Estimates, from a fitted model

# ML-estimated fundamental gap [eV]; ML-estimated atomic volume Ω [Å³]
EuIr4In2Ge3.4Si0.6 0.25 18.58
LiIn2CuS4 2.03 21.7
Ta4S12Pt5Se3 0.90 19.93
CuHgSeI (space group Pbam, no. 55) 1.73 27.8
K5Dy4Sn6B5O28 4.25 12.93
NiGa2Se4 1.17 22.4
CaGdSn2S6 1.28 22.3
K2Li7PPdN6 1.91 11.76
Rb2Sn(AsSe3)2 1.47 30.0
Gd10ZrSi2Se3S10 1.36 22.7
K2LuIn5S10 2.41 25.2
BeGeP2 1.83 17.40
Sm1.88Dy0.12O3 4.92 15.70
PbPrSn2Se0.08S5.92 1.11 23.4
In0.97Sn0.03Tl0.9Se2 1.45 27.9
Bi6NiO20V4 1.96 13.76
Na0.25Li0.75MgP 2.08 18.92
TaIn3O7 3.62 12.18
Sr5Au3O9Cl 2.04 16.38
Cd3As0.2P1.8 0.52 23.4
BaAl2As2O7 4.68 16.25
Bi6SiSe5 0.34 28.4
Ho0.75Ag0.25Se (space group Fm-3m, no. 225) 1.64 24.7
CsGdHgS3 3.19 28.1